Calculated results with some random noise added

Compound; Space group; System; Functional; Remark; Result
4H-SiC; P6_3mc, hexagonal; complex of a silicon vacancy and sulfur at the carbon position; approximate hybrid DFT (HSE06); S_C–v_Si can rearrange into a lower defect; (-/2-) CTL above the VBM 2.6 eV
β-Ga2O3; C2/m; Hf on Ga's site next to Hf on Ga's site; approximate hybrid DFT (HSE06); -; E_b (Hf_Ga^{+} + Hf_Ga^{+} → (Hf_Ga–Hf_Ga)^{2+}, positive if bound) -0.29 eV
monoclinic HfO2; -; complex of tungsten at the hafnium position and calcium at the hafnium position; approximate hybrid DFT (HSE06); -; E_b (Ca_Hf^{2-} + W_Hf^{+} → (Ca_Hf–W_Hf)^{-}, positive if bound) 0.76 eV
cubic Sc2O3; Ia-3, cubic; complex of a scandium vacancy and magnesium at the scandium position; approximate hybrid DFT (HSE06); Mg_Sc–v_Sc(-4) may not be converged; E_b (Fermi energy at mid-gap, positive if bound) -0.74 eV
α-SnO; -; complex of an oxygen vacancy and yttrium at the tin position; approximate hybrid DFT (HSE06); "Y_Sn–v_O(+3) has rearranged away from the named sites; Y_Sn–v_O(+1) has rearranged away from the named sites"; (3+/+) CTL below the CBM 0.49 eV
cubic BAs; -; complex of an arsenic vacancy and beryllium at the boron position; approximate hybrid DFT (HSE06); "Be_B–v_As can rearrange into a lower defect; v_As(0) can rearrange into a lower defect"; E_b (neutral pair from neutral constituents, positive if bound) 2.63 eV
wurtzite ZnO; P6_3mc, hexagonal; complex of sulfur at the oxygen position and chlorine at the oxygen position; approximate hybrid DFT (HSE06); -; E_b (neutral pair from neutral constituents, positive if bound) 0.2 eV
alpha-quartz SiO2; P3221; C on O's site next to P on Si's site; approximate hybrid DFT (HSE06); C_O–P_Si(-1) is lower with its parts further apart; E_b (C_O^{2-} + P_Si^{+} → (C_O–P_Si)^{-}, positive if bound) 2.78 eV